Neural-network predictions:

ML-r2SCAN meta-GGA run on Zn4HfN4 [I213], T = 300 K finished: tunnelling percent of conductivity = 11.5
ML-r2SCAN+U run on Mg2Al3CrO8 [R-3m], T = 300 K finished: tunnelling percent of conductivity = 1.7